Q: What does ML-r2SCAN+rVV10 give for the (310) surface of Ti3BiMgSe3 [Pm-3m]?
A: The surface energy per unit area is 0.58 J/m2.